Neural-network predictions (not first-principles results):

ML-r2SCAN+rVV10 predicts that yttrium(III) sulfide in #70 (remark: without LO-TO splitting) has a highest optical phonon frequency at Γ of 329 cm⁻¹.
ML-r2SCAN+rVV10 predicts that BiCdCa2Sb in #36 (remark: without LO-TO splitting) has a highest optical phonon frequency at Γ of 212 cm⁻¹.
ML-DFT-r2SCAN gives SnNi3O5 in #162 (remark: without LO-TO splitting) a highest optical phonon frequency at Γ of 630 cm⁻¹.
ML-DFT-r2SCAN gives FeNd4OSe6 in #186 (remark: without LO-TO splitting) a highest optical phonon frequency at Γ of 371 cm⁻¹.
ML-r2SCAN+U predicts that CuGeF6 in R-3 (remark: without LO-TO splitting) has a highest optical phonon frequency at Γ of 649 cm⁻¹.
ML-DFT-r2SCAN predicts that silver tellurite in #14 (remark: without LO-TO splitting) has a highest optical phonon frequency at Γ of 687 cm⁻¹.
ML-r2SCAN+rVV10 gives CdInAsTe in Pmn21 (remark: without LO-TO splitting) a highest optical phonon frequency at Γ of 212 cm⁻¹.
ML-r2SCAN+rVV10 predicts that NiP2Se6 in #5 (remark: without LO-TO splitting) has a highest optical phonon frequency at Γ of 496 cm⁻¹.
ML-r2SCAN+rVV10 gives C15H11BrO in #2 (remark: without LO-TO splitting) a highest optical phonon frequency at Γ of 3130 cm⁻¹.
ML-DFT-r2SCAN gives NbGdNaCsO5 in #129 (remark: without LO-TO splitting) a highest optical phonon frequency at Γ of 811 cm⁻¹.
ML-r2SCAN+U gives AgVMgO4 in #74 (remark: without LO-TO splitting) a highest optical phonon frequency at Γ of 852 cm⁻¹.
ML-DFT-r2SCAN gives VHfP in #62 (remark: without LO-TO splitting) a highest optical phonon frequency at Γ of 411 cm⁻¹.